Estimates for ideal, clean interfaces

At the surrogate r2SCAN+rVV10 level, RbDyO2(10-11) with a RbTmO2(10-11) overlayer shows a work of separation of 1.1 J/m².
At the surrogate r2SCAN+rVV10 level, Ba2ZnN2(101) with a hexagonal NbN(10-11) overlayer (remark: this method failed a lab check: work of separation) shows a work of separation of 2.1 J/m².
According to surrogate r2SCAN+rVV10, InAs(110) with a GdAlO3(100) overlayer has a work of separation of 0.5 J/m².
According to surrogate r2SCAN+rVV10, LuIr2(111) with a TmTl(111) overlayer has a work of separation of 4 J/m².
According to surrogate r2SCAN+rVV10, AlB2(0001) with a Ta3AlC2(0001) overlayer has a work of separation of 6.7 J/m².
At the surrogate r2SCAN+rVV10 level, TaS2(0001) with an AuSn4(001) overlayer shows a work of separation of 0.9 J/m².
According to surrogate r2SCAN+rVV10, TiB(001) with a TiAl3(001) overlayer has a work of separation of 3.9 J/m².
According to surrogate r2SCAN+rVV10, ZrB12(100) with a Ti3AlC2(0001) overlayer has a work of separation of 5 J/m².
At the surrogate r2SCAN+rVV10 level, Ca3WO6(001) with a NaBr(110) overlayer shows a work of separation of 0.6 J/m².
According to surrogate r2SCAN+rVV10, Rh(111) with a MnPt(110) overlayer has a work of separation of 4.5 J/m².
At the surrogate r2SCAN+rVV10 level, Ni3S2(10-11) with a GdSb(100) overlayer shows a work of separation of 1.6 J/m².
At the surrogate r2SCAN+rVV10 level, P63/mmc Ta4AlC3(0001) on I4/mmm MoSi2(110) shows a work of separation of 4.9 J/m².
At the surrogate r2SCAN+rVV10 level, PbSb2O6(10-11) with a Ti4O5(101) overlayer (remark: this method failed a lab check: work of separation) shows a work of separation of 4 J/m².
At the surrogate r2SCAN+rVV10 level, Cmcm Hf3AlN(001) on I-4 ZnIn2Se4(100) (remark: this method failed a lab check: work of separation) shows a work of separation of 2.1 J/m².
According to surrogate r2SCAN+rVV10, ZrTe(11-20) with a Nb3S4(10-10) overlayer has a work of separation of 1.4 J/m².
According to surrogate r2SCAN+rVV10, MoP(10-11) with a Ta2Si(101) overlayer has a work of separation of 4.2 J/m².
At the surrogate r2SCAN+rVV10 level, Pnma TiB(001) on Fm-3m CaSe(100) (remark: this method failed a lab check: work of separation) shows a work of separation of 1.4 J/m².
According to surrogate r2SCAN+rVV10, Pm-3m HoTl(110) on Fm-3m YH2(111) has a work of separation of 1.5 J/m².
At the surrogate r2SCAN+rVV10 level, TbMg(110) with a Nb5Si3(101) overlayer shows a work of separation of 2.5 J/m².
According to surrogate r2SCAN+rVV10, the Pd(001)/VSi2(0001) interface (remark: this method has passed no lab check, and failed one on pairs that react) has a work of separation of 4.5 J/m².
According to surrogate r2SCAN+rVV10, Mg(10-10) with a TaIrTe4(001) overlayer has a work of separation of 0.6 J/m².
According to surrogate r2SCAN+rVV10, Pm-3m NbIr3(110) on Pmmn Cu3Sn(100) has a work of separation of 3.8 J/m².
At the surrogate r2SCAN+rVV10 level, I4/mmm WSi2(001) on I-43d Cu15Si4(100) shows a work of separation of 2.9 J/m².
According to surrogate r2SCAN+rVV10, CaAgAs(0001) with a Sb2Te3(0001) overlayer has a work of separation of 0.6 J/m².